Estimates for ideal, clean interfaces

## TbTe(100) with a NbO(110) overlayer
surrogate r2SCAN+rVV10 results
work of separation (WoS): 1.45 J m-2

## SrO2(001) with a MgPd(100) overlayer
surrogate r2SCAN+rVV10 results
remark: this method failed a lab check: work of separation
work of separation (WoS): 5 J m-2

## NbB(010) with a Mg(0001) overlayer
surrogate r2SCAN+rVV10 results
work of separation (WoS): 2.75 J m-2

## P-3m1 PtS2(0001) on Pna21 ZnGeN2(100)
surrogate r2SCAN+rVV10 results
work of separation (WoS): 0.69 J m-2

## HoHg(111) with a WSi2(110) overlayer
surrogate r2SCAN+rVV10 results
work of separation (WoS): 2.81 J m-2

## I4/m Ti5Se4(110) on Fm-3m Pt(100)
surrogate r2SCAN+rVV10 results
work of separation (WoS): 2.78 J m-2

## HfSiS(001) with a TaSb2(20-1) overlayer
surrogate r2SCAN+rVV10 results
work of separation (WoS): 0.41 J m-2

## TaN(11-20) [P-62m] with a LaMg(110) overlayer
surrogate r2SCAN+rVV10 results
work of separation (WoS): 3.05 J m-2

## Ge(110) with a LaRu2(110) overlayer
surrogate r2SCAN+rVV10 results
remark: this method failed a lab check: work of separation
work of separation (WoS): 3.02 J m-2

## cubic C(111) with an AlSb(111)B overlayer
surrogate r2SCAN+rVV10 results
work of separation (WoS): 3.33 J m-2

## CaO(100) with a V5Si3(100) overlayer
surrogate r2SCAN+rVV10 results
remark: this method failed a lab check: work of separation
work of separation (WoS): 2.53 J m-2

## MgCu2(110) with a Mo5Si3(110) overlayer
surrogate r2SCAN+rVV10 results
work of separation (WoS): 3.49 J m-2

## AlB2(10-11) with a Mo3B2(201) overlayer
surrogate r2SCAN+rVV10 results
work of separation (WoS): 4.09 J m-2

## hexagonal ZnS(0001)A with a GaAs(111)A overlayer
surrogate r2SCAN+rVV10 results
work of separation (WoS): 1.07 J m-2

## LiC(101) with a BaMoO3(110) overlayer
surrogate r2SCAN+rVV10 results
remark: this method failed a lab check: work of separation
work of separation (WoS): 0.6 J m-2

## PbF2(110) with a ZnSe(110) overlayer
surrogate r2SCAN+rVV10 results
work of separation (WoS): 0.72 J m-2